SrSnxGe1−xO3 (x = 0.75)/LaGaxIn1−xO3 (x = 0.75) interface (substrate: K0.5Ag0.5NbO3(001)); an ML model of a dielectric-dependent hybrid+SOC (remark: this method failed a lab check); conduction-band edge of LaGa0.75In0.25O3 above that of SrSn0.75Ge0.25O3: 2.0 eV